{"compound": "HfTaTi2MoN5", "space_group": "Imm2, #44", "method": "ML-DFT-r2SCAN", "bulk modulus K [GPa]": 311}
{"compound": "Pd4ZnAlI", "space_group": "P4/mmm, #123", "method": "ML-DFT-r2SCAN", "bulk modulus K [GPa]": 60}
{"compound": "SrO-terminated SrTiO3 (001) covered by Ce (111)", "method": "ML-r2SCAN+rVV10 with HSE06 band edges", "n-type barrier height [eV]": 0.08}
{"compound": "Fe2Cu3As2P12", "space_group": "Cmce, #64", "method": "ML-DFT-r2SCAN", "ΔEf [eV atom⁻¹]": -0.16}
{"compound": "fcc Pd", "system": "dilute solid solution of cobalt", "method": "ML-DFT-r2SCAN", "ΔH_sol (elemental solute reference) [eV]": -0.13}
{"compound": "a-FeTiZr (atomic ratio Fe:Ti:Zr = 59:23:18)", "method": "ML-DFT-r2SCAN", "remark": "a learned potential made the glass; the modulus is about 15% above a fully relaxed glass's", "elastic modulus (E) [GPa]": 104}
{"compound": "Zr", "space_group": "Pm-3n, #223", "system": "dilute solid solution of molybdenum", "method": "ML-DFT-r2SCAN", "ΔH_sol (elemental solute reference) [eV]": 0.91}
{"compound": "RhCrO3", "space_group": "Pnma, #62", "method": "ML-DFT-HSE06", "remark": "without LO-TO splitting", "highest-frequency Γ mode without LO–TO splitting [cm-1]": 696}
{"compound": "Sr16Sn8Sb8As7P", "space_group": "Cc", "system": "at 300 K", "method": "ML-DFT-r2SCAN", "κL (isotopically pure) [W/m·K]": 0.80}
{"compound": "body-centered cubic W (110)/LaNi2 (110) stack", "method": "ML-r2SCAN+rVV10", "remark": "this method failed a lab check", "work of separation [J/m^2]": 3.82}
{"compound": "Zr9Ga6Co2Ni4 (110) surface", "space_group": "Pm-3m, #221", "method": "ML-DFT-r2SCAN", "E_vac − EF [eV]": 3.78}
{"compound": "ZrNi5B2 (11-2) surface", "space_group": "P2_1/m, #11", "method": "ML-RPBE", "ΔE_N (RPBE) [eV]": -0.69}
{"compound": "amorphous Ge73Nb17Ti5Bi5 oxide", "method": "ML-r2SCAN+rVV10", "remark": "a learned potential made the glass", "elastic modulus (E) [GPa]": 46.9}
{"compound": "Rb2SbOF5", "space_group": "I4mm, #107", "method": "ML-G0W0 with spin-orbit coupling", "estimated electronic band gap [eV]": 7.72}
{"compound": "NbH2 contact to InAlP2 (001)", "method": "ML-r2SCAN with HSE06 band edges", "remark": "this method failed a lab check", "n-type barrier height [eV]": 1.02}
{"compound": "Ac2AlCuSi2S8", "space_group": "I-42d, #122", "method": "ML-DFT-r2SCAN", "effective hole mass [m0]": 4.1}
{"compound": "amorphous Sc0.7La0.3O1.5 on monolayer MoS2", "method": "ML-r2SCAN with hybrid band edges", "remark": "a learned potential made the glass; this method failed a lab check", "conduction band offset (Sc0.7La0.3O1.5 relative to MoS2) [eV]": 3.39}
{"compound": "Ni5Rh4Si", "space_group": "P4/mmm", "system": "(105) surface", "method": "ML-DFT-r2SCAN", "E_vac − EF [eV]": 4.98}
{"compound": "YSc2In3Se6", "space_group": "C2/m, #12", "system": "Al_Sc", "method": "ML-r2SCAN+rVV10 with HSE06 band edges", "remark": "further charges may be stable", "(+1/0) defect level above the top of the valence band [eV]": 0.01}
{"compound": "C11H11IN4O", "space_group": "P-1", "method": "ML-r2SCANh", "high-frequency dielectric constant": 3.06}
{"compound": "LaGdSn3O9", "space_group": "P63/m", "method": "ML-DFT-r2SCAN", "static relative permittivity": 13.1}
{"compound": "crystalline Ni3Ru on amorphous HfO2", "method": "ML-DFT-r2SCAN", "remark": "a learned potential made the glass", "unrelaxed interfacial separation energy per unit area [J/m^2]": 1.57}
{"compound": "MnNb2Ir3Se12", "space_group": "I-42d, #122", "method": "ML-r2SCAN+rVV10", "estimated electronic band gap [eV]": 0.00}
{"compound": "LaInPO", "space_group": "R-3m, #166", "method": "ML-DFT-r2SCAN", "bulk modulus K [GPa]": 84}
{"compound": "melt-quenched amorphous GeSiAsSeS (atomic ratio Ge:Si:As:Se:S = 9:10:23:4:54)", "method": "an ML model of a learned potential", "density [g/cm³]": 2.64}
{"compound": "amorphous As53Ge12Te8Se27", "method": "ML-DFT-r2SCAN", "remark": "a learned potential made the glass", "static dielectric constant": 13.8}
{"compound": "ScGa3P4", "space_group": "P-43m", "system": "Ga and Sc on each other's sites, charge: 0", "method": "ML-r2SCAN+rVV10", "close anti-site pair energy [eV]": -0.22}
{"compound": "Pd9Cu2Au", "space_group": "P4/mmm, #123", "method": "ML-DFT-r2SCAN", "bulk modulus K [GPa]": 180}
{"compound": "Hf2H10CdN8O4", "space_group": "P2_1/c, #14", "method": "ML-r2SCAN+rVV10", "effective mass of electrons [m0]": 2.38}
{"compound": "melt-quenched amorphous Ti13.9Nb10.3La8.9O66.9", "method": "ML-r2SCAN with HSE06's shift", "remark": "a learned potential made the glass; this method failed a lab check", "estimated Tauc optical gap [eV]": 4.30}
{"compound": "junction between KNbO3 and Ba0.5Pb0.5TiO3 on La0.5Bi0.5In0.5Y0.5O3(001)", "method": "an ML model of a dielectric-dependent hybrid+SOC", "remark": "this method failed a lab check", "conduction band offset (Ba0.5Pb0.5TiO3 relative to KNbO3) [eV]": 0.26}
{"compound": "Ru", "space_group": "P6_3/mmc, #194", "system": "dilute solid solution of palladium", "method": "ML-DFT-r2SCAN", "ΔH_sol (elemental solute reference) [eV]": 0.72}